Estimates for ideal, clean interfaces

ML-predicted r²SCAN+rVV10 run on titanium dioxide (110) (P42/mnm)/manganese dioxide (110) (P42/mnm) finished: work of separation (WoS) = 2.66 J m⁻²
ML-predicted r²SCAN+rVV10 run on P63/mmc C(0001) on P63/mmc La(0001) finished: work of separation (WoS) = 0.91 J m⁻²
ML-predicted r²SCAN+rVV10 run on PrPt2 (111) (Fd-3m)/CuAu (101) (P4/mmm) finished: work of separation (WoS) = 2.77 J m⁻²
ML-predicted r²SCAN+rVV10 run on lanthanum zirconate (110) (Fd-3m)/RbSmO2 (10-14) (R-3m) finished: work of separation (WoS) = 0.79 J m⁻²
ML-predicted r²SCAN+rVV10 run on TmMg (100) (Pm-3m)/Ti2AlC (0001) (P63/mmc) finished: work of separation (WoS) = 2.97 J m⁻²
ML-predicted r²SCAN+rVV10 run on cadmium sulfide (11-20) (P63mc)/RbLuSe2 (0001) (R-3m) finished: work of separation (WoS) = 0.37 J m⁻²
ML-predicted r²SCAN+rVV10 run on cobalt (100) (Fm-3m)/rubidium trisulfide (010) (Cmc21) (remark: this method failed a lab check: work of separation) finished: work of separation (WoS) = 2.49 J m⁻²
ML-predicted r²SCAN+rVV10 run on Cmmm Ta5B6(010) on I41md NbP(101) finished: work of separation (WoS) = 3.92 J m⁻²
ML-predicted r²SCAN+rVV10 run on FeCo (110) (Pm-3m)/germanium dioxide (110) (P42/mnm) (remark: this method failed a lab check: work of separation) finished: work of separation (WoS) = 1.52 J m⁻²
ML-predicted r²SCAN+rVV10 run on chromium dioxide (100) (P42/mnm)/niobium-tin (110) (Pm-3n) finished: work of separation (WoS) = 4.54 J m⁻²
ML-predicted r²SCAN+rVV10 run on zinc selenide (110) (F-43m)/rhodium trifluoride (10-14) (R-3c) finished: work of separation (WoS) = 1.54 J m⁻²
ML-predicted r²SCAN+rVV10 run on Pm-3m Fe4N(111) on P63mc ZnO(10-10) (remark: this method failed a lab check: work of separation) finished: work of separation (WoS) = 2.11 J m⁻²
ML-predicted r²SCAN+rVV10 run on yttrium disilicide (11-20) (P6/mmm)/lithium (110) (Im-3m) finished: work of separation (WoS) = 1.51 J m⁻²
ML-predicted r²SCAN+rVV10 run on Pmmn CuTe(001) on I4/m Ti5Se4(100) finished: work of separation (WoS) = 0.32 J m⁻²
ML-predicted r²SCAN+rVV10 run on platinum monogermanide (011) (Pnma)/zinc aluminum selenide (100) (I-4) (remark: this method failed a lab check: work of separation) finished: work of separation (WoS) = 0.46 J m⁻²
ML-predicted r²SCAN+rVV10 run on copper disulfide (100) (Pa-3)/Ni3Sn4 (100) (C2/m) finished: work of separation (WoS) = 1.83 J m⁻²